Machine-learning estimates for materials that may not exist (not first-principles results)

| formula | system | theory | remark | (+/0) CTL above the VBM [eV] |
|---|---|---|---|---|
| orthorhombic aluminium molybdate | Mn substituting for Mo | ML-r2SCAN with HSE06 band edges | further charges may be stable | 1.8 |